Estimated by a model fitted to DFT

potassium lanthanum sulfide (10-14) on AlO2H (100) by surrogate r2SCAN+rVV10 -> work of separation 0.59 J/m²
BaNbO3 (100) on lanthanum fluoride selenide (10-14) by surrogate r2SCAN+rVV10 (remark: this method failed a lab check: work of separation) -> work of separation 1.22 J/m²
sodium (111) on Co2FeAl (111) by surrogate r2SCAN+rVV10 -> work of separation 1.58 J/m²
iron (100) on AuZn (100) by surrogate r2SCAN+rVV10 -> work of separation 3.55 J/m²
P6/mmm YSi2(10-11) on Pm-3m TbHg(110) by surrogate r2SCAN+rVV10 -> work of separation 1.88 J/m²
P-4m2 AlInP2(100) [zincblende (110)] on Fm-3m Rb2PbCl6(110) by surrogate r2SCAN+rVV10 -> work of separation 1.06 J/m²
actinium (100) on Ir4Si5 (001) by surrogate r2SCAN+rVV10 -> work of separation 2.63 J/m²
Fm-3m Na2S(111) on P21 Te2O5(001) by surrogate r2SCAN+rVV10 -> work of separation 0.51 J/m²
P-6m2 WC(11-20) on Fm-3m Pb(110) by surrogate r2SCAN+rVV10 -> work of separation 2.22 J/m²
Pd7Se4 (100) on pentaniobium trisilicide (100) by surrogate r2SCAN+rVV10 -> work of separation 4.15 J/m²
CuAu (101) on barium antimonate (11-20) by surrogate r2SCAN+rVV10 (remark: this method failed a lab check: work of separation) -> work of separation 1.12 J/m²
cesium (110) on ferric oxide (01-12) by surrogate r2SCAN+rVV10 (remark: this method failed a lab check: work of separation) -> work of separation 0.99 J/m²
zirconium monotelluride (10-11) on RbTmO2 (10-14) by surrogate r2SCAN+rVV10 (remark: this method failed a lab check: work of separation) -> work of separation 1.38 J/m²
TiGa3 (112) on PtSb (10-10) by surrogate r2SCAN+rVV10 -> work of separation 1.65 J/m²
tantalum digermanide (0001) on copper disulfide (100) by surrogate r2SCAN+rVV10 -> work of separation 1.68 J/m²
lanthanum tristannide (100) on silica (100) (P41212) by surrogate r2SCAN+rVV10 (remark: this method failed a lab check: work of separation) -> work of separation 2.32 J/m²